Predictions of a model fitted to DFT for real and hypothetical materials (not calculations):

formula & space group & method & resistivity times mean free path along worst axis [×10⁻¹⁶ Ω m²] \\
\hline
Mg$_{4}$Ir$_{2}$AuGe & P$\bar{6}$m2, #187 & ML-r²SCAN & 32 \\
BaSr3Cr & Cmcm & ML-r²SCAN+rVV10 & 103 \\
YSc$_{3}$Rh$_{4}$ & R$\bar{3}$m, #166 & ML-r²SCAN & 16 \\
Ca$_{2}$LaIr$_{2}$ & Immm, #71 & ML-r²SCAN & 34 \\